# Surrogate-model predictions

Within ML-r2SCAN+U on a learned potential's paths, Sn vacancy diffusion in Sn2V2O7 (C2/m) (ion charge: 2, path: the easiest) is found to have a migration barrier Em of 1.40 eV.

Within ML-r²SCAN, Ba4In2SbPO12 (R3) is found to have a hole effective mass of 2.73 m₀.

the GaAs1−xSbx (x = 0.625)/Al0.9375Ga0.0625As0.625Sb0.375 interface on InP(001) was studied in ML-HSE06+SOC (remark: this method failed a lab check), where its conduction band discontinuity ΔEc (positive if higher in the second layer) equals 0.25 eV.

The (100) surface of MgNiP2O7 (C2) (from the bulk band edges) was studied in ML-r2SCAN+U, where its ionisation energy equals 8.47 eV.